{"formula": "amorphous SiAlYON (25.4 at.% Si, 12.7 at.% Al, 1.6 at.% Y, 36.2 at.% O and 24.1 at.% N)", "xc": "ML-DFT-HSE06", "remark": "a learned potential made the glass", "estimated band gap (tail states included) [eV]": 4.46}